Estimates, from a fitted model

# ML-estimated bandgap [eV]; ML-estimated volume per atom [Å³/atom]; ML-estimated bulk modulus [GPa]
orthorhombic Al1 P1 Se4 (Ibam): 2.2, 27.5, 18.2
Mn1 Rb1 Se4 Y1 Zn1: 2.1, 27.7, 33.5
In2 Li2 O6 Si1: 4.6, 11.23, 107
Ni1 O4 Y2: 3.4, 12.10, 152
Co1 O3 Sc1: 1.7, 9.44, 215
Cd5 Hg4 Mg2 S12 Zn1: 2.0, 24.1, 59
Ca0.33Zn0.67O: 3.9, 13.09, 108
H1 Se1: 2.6, 18.27, 9.1
La2 Nb5 O11 P3: 1.1, 14.07, 145
GaAs0.92P0.08: 1.5, 22.5, 75
Mg2Ga2Se2S0.75O2.25: 3.1, 18.16, 63
orthorhombic Ag1 Eu1 Sc1 Se3 (Pnma): 1.4, 23.7, 55
orthorhombic Cs1 Dy1 S3 Sr1 (Cmcm): 3.6, 28.8, 42.1
NaTeF6: 4.1, 16.91, 12.6
Ga2 N1 Nb3 O13 Sr4: 3.2, 12.84, 144
Mo2 Na2 O8 Sr1: 4.2, 14.66, 49.7